Estimates, from a fitted model

For each compound: ML-estimated band gap [eV]; ML-estimated thermal conductivity [W m⁻¹ K⁻¹]; ML-estimated Young's modulus [gigapascals]; ML-estimated Debye temperature [K]; ML-estimated mean atomic volume [Å³]
LaBiSTeO is 0.38 1.16 66 200 25
BaCdSe4Sn is 2.2 0.72 38 170 31
SrYMg2N3 is 2.6 3.49 180 520 14.8
FeSeCl is 1.4 3.46 42 220 21
AgIn2Te3H is 1.1 0.70 30 150 28
ScTa1.98Nb0.02NO5 is 2.7 3.09 250 470 11.4
MgAsHO4 is 5.5 3.94 120 510 10.7
Cs2HfMo3S12 is 1.8 1.26 23 170 28